Learned estimates of DFT results for real and hypothetical materials (not calculations).

ML-r2SCAN+rVV10 gives amorphous Si75B25 oxynitride with 36% N (remark: a learned potential made the glass) a formation energy per atom (E_form) of -2.10 eV per atom.